Rough figures, taken from calculations and perturbed at random.

For Cu(i) migration in garnet YAG (q = +1), approximate r²SCAN gives the barrier to long-range migration in three dimensions as 0.7 eV.
The approximate HSE06 number for the barrier to long-range migration in three dimensions of Ag(i) migration in rhombohedral lanthanum aluminate (q = +1) is 1.2 eV.
For the barrier to long-range migration in three dimensions for H migration by the interstitial mechanism in HfSiO4 (I41/amd, zircon-type, charge -1), the approximate r²SCAN value is 0.30 eV.
Entry for C migration by the interstitial mechanism in InGaAs2 (P-4m2, ordered zinc-blende, charge 0, unpaired electrons: 2) (remark: The search reached its limit of time before it had tried every likely hop, so a lower path is likelier than usual; In r2SCAN, with 0 unpaired electrons, a form that isn't compact lies up to 0.2 eV below the one that the barrier counts from; In r2SCAN, at the highest saddle, a mostly filled level lies 0.22 eV above the host's conduction edge, so with that method's gap the defect may not hold this charge there; In HSE06 the form with 0 unpaired electrons is 0.08 eV lower, and its own barrier is 0.68 eV): approximate r²SCAN migration energy barrier Em parallel to the (0 0 1) plane = 0.03 eV.
The predicted barrier to long-range migration in three dimensions for vacancy-assisted diffusion of substitutional sulfur on nitrogen sites in hexagonal boron nitride (q = +2) (remark: The guest and the vacancy have formal charges of one sign, so they may repel, and be kept together only by the definition; At the highest saddle the closed shell isn't the lowest electronic state), using approximate HSE06, is about 5.3 eV.
When Ag(i) migration in θ-alumina (q = +1) (remark: The lowest form's or the saddle's largest moves, in the smaller cell and then in HSE06, add up to over 0.8 Å, so HSE06's value is less sure) is treated with approximate HSE06, the migration barrier height along [0 1 0] is 0.5 eV.
Note on Cr migration by the interstitial mechanism in GeO2 (P3121, α-quartz, charge +2, unpaired electrons: 4): migration barrier height along [0 0 1] with approximate r²SCAN is about 0.44 eV.
For Ti(i) migration in bixbyite scandium oxide (q = +4) (remark: r2SCAN's barrier changed by -0.44 eV from the smaller supercell to the larger, so it may not be converged in the cell's size; In r2SCAN a form with the displaced host atom further from the guest, or the host further rearranged, lies up to 0.1 eV below the lowest compact form), the approximate HSE06 barrier to long-range migration in three dimensions is 2.0 eV.
